ScBaLiF6 (P-31c, No. 163) was studied in ML-r²SCAN, where its electron effective mass m* equals 17 m0.
Within ML-r²SCAN, Al2Mg2HgMn2Si2 (Cmcm, No. 63) is found to have an estimated bandgap of 0.0 eV.